# Neural-network predictions for known or invented materials

| compound | symmetry | theory | Drude plasma frequency [eV] |
|---|---|---|---|
| orthorhombic YHf$_{7}$ | No. 71 | ML-r2SCAN meta-GGA | 3.05 |
| tetragonal ScNiRh$_{2}$Si | No. 123 | ML-r2SCAN meta-GGA | 3.51 |
| hexagonal BiZr$_{4}$N$_{3}$ | No. 194 | ML-r2SCAN meta-GGA | 4.27 |
| cubic Y$_{4}$BiSe$_{3}$ | No. 221 | ML-r2SCAN meta-GGA | 4.80 |
| orthorhombic SrZn$_{2}$Ga | No. 38 | ML-r2SCAN meta-GGA | 4.28 |
| tetragonal Ca$_{2}$CoIr$_{3}$Al$_{4}$ | No. 115 | ML-r2SCAN meta-GGA | 3.35 |
| tetragonal Sr$_{6}$La$_{5}$Cu$_{6}$Si$_{5}$Au | No. 107 | ML-r2SCAN meta-GGA | 1.72 |
| orthorhombic Sr$_{8}$Ca$_{22}$Sn$_{9}$Pd$_{9}$ | No. 59 | ML-r2SCAN meta-GGA | 1.25 |
| cubic ScCo$_{4}$Al | No. 216 | ML-r2SCAN meta-GGA | 3.97 |
| orthorhombic Ti$_{12}$Cu$_{19}$Pt$_{2}$Rh$_{3}$ | No. 58 | ML-r2SCAN meta-GGA | 2.25 |
| Au6Zn8Ge | R-3 | ML-r2SCAN meta-GGA | 5.43 |
| orthorhombic La$_{5}$Sn$_{2}$Sb$_{2}$ | No. 64 | ML-r²SCAN+rVV10 | 1.58 |
| HfNi3Cu2 | R3m | ML-r2SCAN meta-GGA | 3.40 |
| rhombohedral Ra$_{24}$NiPd$_{3}$Au$_{8}$ | No. 160 | ML-r2SCAN meta-GGA | 1.45 |
| trigonal Sc$_{4}$Pt$_{2}$Cu$_{3}$ | No. 164 | ML-r2SCAN meta-GGA | 3.36 |
| orthorhombic CrTe$_{2}$ | No. 31 | ML-r²SCAN+rVV10 | 2.97 |